A fitted model's guesses for known or invented materials

Ga2ZrO5 (C2/c); ML-DFT (r2SCAN); shear modulus G 77 GPa
LaMg2 (Fd-3m); ML-r²SCAN, quasi-harmonic to first order; r2SCAN-calculated average linear thermal expansivity at room temperature 15.5 ppm/K
rocksaline MgWN₂; ML-DFT (r2SCAN); average linear thermal expansion coefficient at room temperature 5.3 ppm/K
amorphous Ta53S47 oxide; ML-DFT (r2SCAN) (remark: a learned potential made the glass); predicted bandgap with tail states 3.39 eV
MoN/6H-SiC(0001) interface; ML-r²SCAN with HSE06 band edges (remark: this method failed a lab check); Schottky barrier to the conduction band 1.12 eV
GdH₂Br (No. 166); ML-DFT (r2SCAN); electronic part of the relative permittivity at the r²SCAN level 5.17
ZrCo₄Ag (1 0 0) (No. 216); ML-DFT (r2SCAN); surface energy γ 2.13 J/m2
junction between Al₀.₀₆₂₅Ga₀.₉₃₇₅As₀.₉₃₇₅Sb₀.₀₆₂₅ and AlSb₀.₂₅As₀.₇₅, (001) orientation, at the in-plane lattice constant of InP; ML-HSE06 + SOC (remark: this method failed a lab check); valence-band edge of Al₀.₀₆₂₅Ga₀.₉₃₇₅As₀.₉₃₇₅Sb₀.₀₆₂₅ above that of AlAs₀.₇₅Sb₀.₂₅ 0.37 eV